Predictions of a model fitted to DFT (not first-principles results)

According to ML-r2SCAN, orthorhombic K2Mg2CuH12Ir [Amm2] has an estimated Eg of 2.2 eV.